Estimates for ideal, clean interfaces

Task: estimate the estimated r2SCAN+rVV10 result for Fm-3m DyH2(111) on I4/mmm Ca4As2O(001) (remark: this method failed a lab check: work of separation).
Answer: ideal work of separation 0.78 J m⁻²

Task: estimate the estimated r2SCAN+rVV10 result for W(100) [Pm$\bar{3}$n] on top of Ir$_2$Si(100) [Pnma].
Answer: ideal work of separation 6 J m⁻²